Machine-learning estimates for materials that may not exist:

When NiMnGe in P-3m1 is calculated with ML-r²SCAN, the mean linear thermal expansion at 300 K is 16.2 ppm/K.
When Gd2SnO5 in P21/c is calculated with ML-HSE, the electronic permittivity is 3.92.
When a (0 0 1) slab of AuNa3O2 in P4_2/mnm is calculated with ML-r²SCAN+U+rVV10, the surface energy is 0.65 J/m².
We ran ML-r²SCAN+D3 on amorphous Si16Sb20Te28S36 (remark: a learned potential made the glass) and found that its estimated gap without tail states is 1.62 eV.
When amorphous Nb70B30 oxide is calculated with ML-r²SCAN (remark: a learned potential made the glass), the static dielectric constant is 16.6.
We ran ML-GGA-PBEsol on Cu4Nb3Ca4As in P4/mnc and found that its shear modulus is 29.9 GPa.
We ran ML-r²SCAN+rVV10 with HSE06 band edges on rhombohedral NaYS2(10-14) deposited on orthorhombic Bi2GeO5(110) and found that its valence offset (film less substrate) is 1.22 eV.
When Hg2CdZnTe2Se2 in P1 is calculated with ML-r²SCAN+rVV10 (remark: without LO-TO splitting), the top optical phonon is 195 cm⁻¹.
We ran ML-r²SCAN on InMg2AgS4 in I-42m and found that its hole mass is 1.89 m_e.
We ran ML-r²SCAN with HSE06 band edges on Co/ZnO(0001) (remark: this method failed a lab check) and found that its electron barrier is 0.52 eV.
When the orthorhombic NiGe(101)/orthorhombic LaFeO3(110) interface is calculated with ML-r²SCAN+rVV10 with HSE06 band edges (remark: this method failed a lab check), the electron barrier is 1.41 eV.
When thionyl fluoride (SOF2) in P2_1 is calculated with ML-HSE, the estimated band gap is 6.69 eV.